Estimates from a network trained on simulations (not simulated directly)

With ML-HSE, we obtain for ScSb3S6 [C2/m, monoclinic] a predicted VBM–CBM gap of 1.67 eV.